Neural-network predictions for possibly hypothetical materials.

1. Al4CuSi4 (C2/m): ML-r2SCAN cohesive energy with spin-orbit coupling 4.01 eV/atom
2. orthorhombic ruthenium diarsenide (010) on cubic lutetium oxide (100): ML-r2SCAN+rVV10 interface dipole 1.25 eV
3. Rb₄PtS (P4/mmm): ML-r2SCAN formation energy with spin-orbit coupling -0.62 eV/atom
4. CuMo₅ (C2/m): ML-r2SCAN resistivity times mean free path along worst axis 13.6 ×10⁻¹⁶ Ω m²